## K3Sc2AlTe6 (I4/mcm)
ML-r2SCAN+rVV10 results
elastic shear modulus: 17.2 GPa

## CsAl2GeO3(AsO4) (P31c)
ML-r2SCAN+U+rVV10 results
elastic shear modulus: 27.9 GPa